Estimated by a model fitted to DFT

{"formula": "monoclinic HfO₂", "case": "pair made of scandium substituting for hafnium and a chromium interstitial", "xc": "ML-predicted DFT-HSE06", "binding energy (positive if they attract) (Fermi level at the host's own trapped hole's level) [eV]": 0.83}